Machine-learning estimates, not calculations

At the ML-r²SCAN+rVV10 level, a Pb(111) [Fm3̄m]/Ar(111) [Fm3̄m] stack (remark: this method failed a lab check: work of separation) shows a work of separation of 0.2 J/m². At the ML-r²SCAN+rVV10 level, P6422 TaSi2(0001) on Pnma BiF3(101) (remark: this method failed a lab check: work of separation) shows a work of separation of 1.3 J/m². According to ML-r²SCAN+rVV10, a SrSnO₃(010) [Pnma]/SrTiO₃(110) [Pm3̄m] stack has a work of separation of 1.5 J/m². According to ML-r²SCAN+rVV10, Sn(100) on top of Y-terminated YB₂(0001) (aluminium diboride structure) (remark: this method has passed no lab check, and failed one on pairs that react) has a work of separation of 2.3 J/m². According to ML-r²SCAN+rVV10, a Ti₃AlC(100) [Pm3̄m]/TaN(112̄0) [P6̄2m] stack has a work of separation of 4 J/m². According to ML-r²SCAN+rVV10, Cr(110) on top of VB(101) (CrB structure) (remark: this method has passed no lab check, and failed one on pairs that react) has a work of separation of 4.4 J/m². At the ML-r²SCAN+rVV10 level, a PrCd(110) [Pm3̄m]/Pd(111) [Fm3̄m] stack shows a work of separation of 3.8 J/m². At the ML-r²SCAN+rVV10 level, an YbIn(110) [Pm3̄m]/CuSe₂(101) [Pnnm] stack shows a work of separation of 2.4 J/m². According to ML-r²SCAN+rVV10, an YSi₂(101̄1) [P6/mmm]/Hf(0001) [P6₃/mmc] stack has a work of separation of 3.3 J/m². According to ML-r²SCAN+rVV10, a MnPt(001) [P4/mmm]/SrHg(111) [Pm3̄m] stack has a work of separation of 2.2 J/m². At the ML-r²SCAN+rVV10 level, a Ta₂Ni(110) [I4/mcm]/DyNiSb(110) [F4̄3m] stack (remark: this method failed a lab check: work of separation) shows a work of separation of 3.4 J/m². According to ML-r²SCAN+rVV10, a Pt(100) [Fm3̄m]/CuS₂(100) [Pa3̄] stack has a work of separation of 2.4 J/m². According to ML-r²SCAN+rVV10, Pm-3m Ti3AlN(100) on Ccce AuSn4(010) has a work of separation of 2.2 J/m². At the ML-r²SCAN+rVV10 level, P63/mmc Pt2B(0001) on P4/mmm FePt(001) shows a work of separation of 3.9 J/m². According to ML-r²SCAN+rVV10, a Pt₂Si₃(101̄0) [P6₃/mmc]/In(110) [I4/mmm] stack has a work of separation of 1.4 J/m². At the ML-r²SCAN+rVV10 level, a V₂AlC(0001) [P6₃/mmc]/AlO₂H(100) [Pnma] stack (remark: this method failed a lab check: work of separation) shows a work of separation of 0.9 J/m². At the ML-r²SCAN+rVV10 level, a KPrO₂(101̄4) [R3̄m]/ZnSiN₂(010) [Pna2₁] stack shows a work of separation of 1.6 J/m². According to ML-r²SCAN+rVV10, a MoB₂(101̄1) [R3̄m]/TaRu(101) [P4/mmm] stack has a work of separation of 5.5 J/m². According to ML-r²SCAN+rVV10, a SrCaSi(001) [Pnma]/BaMg₂Bi₂(0001) [P3̄m1] stack has a work of separation of 1.3 J/m². At the ML-r²SCAN+rVV10 level, a NbAu₂(112̄0) [P6/mmm]/TaNi₃(010) [Pmmn] stack shows a work of separation of 4.3 J/m². At the ML-r²SCAN+rVV10 level, W(110) on top of In₂O₃(011̄2) (corundum structure) (remark: this method failed a lab check: a work of adhesion's change between two substrates) shows a work of separation of 3.1 J/m². At the ML-r²SCAN+rVV10 level, Im-3m W(111) on I4/mmm BaO2(001) (remark: this method failed a lab check: work of separation) shows a work of separation of 4.4 J/m². According to ML-r²SCAN+rVV10, a CoAl(100) [Pm3̄m]/MoO₂(010) [P2₁/c] stack has a work of separation of 2.9 J/m². According to ML-r²SCAN+rVV10, Be(0001) on top of Bi₂O₃(1̄01) (bismite structure) (remark: this method failed a lab check: a work of adhesion's change between two substrates) has a work of separation of 1.5 J/m². According to ML-r²SCAN+rVV10, a HfSi₂(021) [Cmcm]/GdScO₃(100) [Pnma] stack (remark: this method failed a lab check: work of separation) has a work of separation of 1.3 J/m². At the ML-r²SCAN+rVV10 level, a Zr₂N₂S(0001) [P6₃/mmc]/CdSe(110) [F4̄3m] stack shows a work of separation of 0.4 J/m². At the ML-r²SCAN+rVV10 level, P63/mmc Ta3AlC2(0001) on Pa-3 PdAs2(111) shows a work of separation of 3.8 J/m². At the ML-r²SCAN+rVV10 level, Rh(001) on LiAlO2(100) (γ-LiAlO2 structure) (remark: this method failed a lab check: a work of adhesion's change between two substrates) shows a work of separation of 0.9 J/m². According to ML-r²SCAN+rVV10, Fm-3m TaN(100) on Im-3m Cs(110) has a work of separation of 0.4 J/m². At the ML-r²SCAN+rVV10 level, a SrTl(111) [Pm3̄m]/Al(110) [Fm3̄m] stack shows a work of separation of 1.4 J/m². According to ML-r²SCAN+rVV10, a PdCu₃(110) [Pm3̄m]/V₂GaC(0001) [P6₃/mmc] stack has a work of separation of 4.3 J/m². According to ML-r²SCAN+rVV10, a W(110) [Im3̄m]/Ag₅SbS₄(010) [Cmc2₁] stack (remark: this method failed a lab check: work of separation) has a work of separation of 3.1 J/m².